Rough figures, taken from calculations and perturbed at random

| Formula | Space group | Case | Method | Remark | Result |
|---|---|---|---|---|---|
| zinc oxide | - | diffusion of interstitial hydrogen, q=+1 | approximate DFT (r2SCAN) | - | energy barrier for three-dimensional migration 0.44 eV |
| wurtzite beryllium oxide | - | Vac_Be-B_Be | approximate hybrid DFT (HSE06) | - | (-/0) CTL above the VBM 1.98 eV |
| aluminum nitride | - | Sc_Al-Hf_Al | approximate hybrid DFT (HSE06) | - | association energy (Hf_Al^0 + Sc_Al^0 → (Hf_Al–Sc_Al)^0, isolated defects minus complex) 0.69 eV |
| copper | - | vanadium–vacancy pair moving on the copper sublattice | approximate DFT (r2SCAN) | - | energy barrier for three-dimensional migration 0.96 eV |
| WS2 | P63/mmc | Mo migration by the interstitial mechanism, bulk 2H, charge +1, unpaired electrons: 5 | approximate hybrid DFT (HSE06) | r2SCAN's barrier changed by -0.10 eV from the smaller supercell to the larger, so it may not be converged in the cell's size | energy barrier for migration within the (0 0 1) plane 0.34 eV |
| magnesium oxide | - | Vac_Mg-Vac_Mg | approximate hybrid DFT (HSE06) | the host may rearrange around v_Mg–v_Mg(+1); a lower state of v_Mg–v_Mg(+1) may be missing | association energy (EF at the VBM, isolated defects minus complex) 0.84 eV |
| ZnTe | F-43m | P on Te's site next to P on Te's site | approximate hybrid DFT (HSE06) | - | association energy (P_Te^- + P_Te^- + 3 h⁺ → (P_Te–P_Te)^+, isolated defects minus complex) 0.49 eV |
| diamond (carbon) | - | P_C-Be_C | approximate hybrid DFT (HSE06) | - | association energy (EF at the VBM, isolated defects minus complex) 1.31 eV |
| monoclinic HfO2 | P21/c | vacancy of Hf next to interstitial H | approximate hybrid DFT (HSE06) | - | (3-/-) CTL below the CBM 3.67 eV |
| α-quartz silica | P3_221, no. 154 | diffusion of interstitial lithium, q=+1 | approximate DFT (r2SCAN) | - | Em along [0 0 1] 0.07 eV |
| rhombohedral lanthanum aluminate | R-3c, no. 167 | Sr_La-Sr_La | approximate hybrid DFT (HSE06) | - | (2-/0) CTL above the VBM 0.57 eV |
| α-Al2O3 | R-3c | Ca on Al's site next to F on O's site | approximate hybrid DFT (HSE06) | - | association energy (Ca_Al^+ + F_O^+ → (Ca_Al–F_O)^2+, isolated defects minus complex) 0.13 eV |
| bixbyite yttrium oxide | Ia-3, no. 206 | diffusion of interstitial nickel, q=+2, unpaired electrons: 2 | approximate DFT (r2SCAN) | - | energy barrier for three-dimensional migration 1.3 eV |
| HZO | Pc, no. 7 | Sc_Hf-Mg_Hf, long-range-ordered alloy | approximate hybrid DFT (HSE06) | the host may rearrange around Mg_Hf–Sc_Hf(0); the host may rearrange around Mg_Hf(+1); a lower state of Mg_Hf(+1) may be missing | association energy (Mg_Hf^+ + Sc_Hf^- → (Mg_Hf–Sc_Hf)^0, isolated defects minus complex) 0.71 eV |
| wurtzite GaN | P63mc | C on N's site next to interstitial Li | approximate hybrid DFT (HSE06) | - | association energy (C_N^- + Li_i^+ → (C_N–Li_i)^0, isolated defects minus complex) 0.3 eV |
| zinc-blende silicon carbide | - | P_Si-O_C | approximate hybrid DFT (HSE06) | - | association energy (neutral defects, isolated defects minus complex) 1.36 eV |